Estimated by a model fitted to DFT

formula & theory & remark & interfacial work of separation [J m⁻²] \\
\hline
I4/mmm TiAl3(001) on Pm-3m NdZn(110) & estimated r²SCAN+rVV10 & - & 2.52 \\
Pd$_{3}$S(110) [Cmcm] grown on ScPtSb(100) [F$\bar{4}$3m] & estimated r²SCAN+rVV10 & this method failed a lab check: work of separation & 2.6 \\
Ni$_{2}$Ge(101) [Pnma] grown on Ta$_{2}$N(11$\bar{2}$$\bar{1}$) [P$\bar{3}$1m] & estimated r²SCAN+rVV10 & - & 3.97 \\
HoTl(110) [Pm$\bar{3}$m] grown on V$_{3}$S(100) [I$\bar{4}$2m] & estimated r²SCAN+rVV10 & - & 2.76 \\
SrRuO$_{3}$(010) [Pnma] grown on NbAs(001) [I4$_{1}$md] & estimated r²SCAN+rVV10 & - & 4.58 \\
WC(11$\bar{2}$0) [P$\bar{6}$m2] grown on TaO$_{2}$(100) [P4$_{2}$/mnm] & estimated r²SCAN+rVV10 & - & 4.57 \\
AlB$_{2}$(10$\bar{1}$1) [P6/mmm] grown on TbHg(100) [Pm$\bar{3}$m] & estimated r²SCAN+rVV10 & - & 2.85 \\
Cr$_{3}$C$_{2}$(100) [Pnma] grown on Cu$_{2}$CdSiTe$_{4}$(103) [I$\bar{4}$2m] & estimated r²SCAN+rVV10 & this method failed a lab check: work of separation & 2.2 \\
Cu$_{2}$ZnSnS$_{4}$(100) [I$\bar{4}$] grown on ZnGa$_{2}$Se$_{4}$(100) [I$\bar{4}$] & estimated r²SCAN+rVV10 & - & 1.08 \\
MgAu(110) [Pm$\bar{3}$m] grown on HfB$_{2}$(0001) [P6/mmm] & estimated r²SCAN+rVV10 & - & 3.42 \\
LaRu$_{2}$(100) [Fd$\bar{3}$m] grown on TiSi(001) [Pnma] & estimated r²SCAN+rVV10 & - & 3.66 \\
P6/mmm ThIr5(0001) on Pnma MgB4(001) & estimated r²SCAN+rVV10 & this method failed a lab check: work of separation & 4.92 \\
Lu(0001) [P6$_{3}$/mmc] grown on NiSb(10$\bar{1}$1) [P6$_{3}$/mmc] & estimated r²SCAN+rVV10 & - & 3.6 \\
Pbcn FeAl3Si2(100) on Pnma PtGe(001) & estimated r²SCAN+rVV10 & - & 2.25 \\
Pt(111) on top of YB$_{2}$(10$\bar{1}$1) & estimated r²SCAN+rVV10 & this method has passed no lab check, and failed one on pairs that react & 4.08 \\
P63/mmc WS2(0001) on I-42d AgGaTe2(103) & estimated r²SCAN+rVV10 & - & 0.22 \\
InP(110) [F$\bar{4}$3m] grown on LaInO$_{3}$(110) [Pnma] & estimated r²SCAN+rVV10 & - & 1.13 \\
Nb$_{3}$Pt(111) [Pm$\bar{3}$n] grown on KLaO$_{2}$(0001) [R$\bar{3}$m] & estimated r²SCAN+rVV10 & this method failed a lab check: work of separation & 0.66 \\
YSb(100) [Fm$\bar{3}$m] grown on Ag(100) [Fm$\bar{3}$m] & estimated r²SCAN+rVV10 & - & 1.34 \\
Al(111) [Fm$\bar{3}$m] grown on ScPd$_{3}$(100) [Pm$\bar{3}$m] & estimated r²SCAN+rVV10 & - & 4 \\
ThNi$_{2}$(0001) [P6/mmm] grown on NbIr(100) [P4/mmm] & estimated r²SCAN+rVV10 & - & 4.81 \\
Ba$_{4}$Sb$_{2}$O(001) [I4/mmm] grown on Ag$_{2}$ZnSnS$_{4}$(001) [I$\bar{4}$2m] & estimated r²SCAN+rVV10 & - & 1.37 \\
HfRu(111) [Pm$\bar{3}$m] grown on IrO$_{2}$(100) [P4$_{2}$/mnm] & estimated r²SCAN+rVV10 & - & 4.33 \\
Si(111) [Fd$\bar{3}$m] grown on Ca$_{2}$PI(0001) [R$\bar{3}$m] & estimated r²SCAN+rVV10 & - & 0.7 \\
Fm-3m LaSe(100) on P63/mmc MnTe(0001) & estimated r²SCAN+rVV10 & this method failed a lab check: work of separation & 0.76 \\
Im-3m Fe(110) on Pnnm InS(100) & estimated r²SCAN+rVV10 & this method failed a lab check: work of separation & 2.32 \\
P63/mmc Hf(10-11) on P6/mmm LaGa2(10-11) & estimated r²SCAN+rVV10 & - & 2.75 \\
Ti$_{3}$Al(0001) [P6$_{3}$/mmc] grown on LaPt$_{2}$(111) [Fd$\bar{3}$m] & estimated r²SCAN+rVV10 & - & 3.5 \\
Pnma SrZnO2(001) on P-3m1 Tm2O2S(0001) & estimated r²SCAN+rVV10 & - & 1.52 \\
Li$_{3}$P(10$\bar{1}$0) [P6$_{3}$/mmc] grown on SnSe$_{2}$(0001) [P$\bar{3}$m1] & estimated r²SCAN+rVV10 & - & 0.38 \\
Ir$_{4}$Si$_{5}$(001) [P2$_{1}$/m] grown on WN(10$\bar{1}$2) [P$\bar{6}$m2] & estimated r²SCAN+rVV10 & - & 4.59 \\
Ru(0001) [P6$_{3}$/mmc] grown on SrV$_{2}$O$_{6}$(100) [Pnma] & estimated r²SCAN+rVV10 & this method failed a lab check: work of separation & 0.78 \\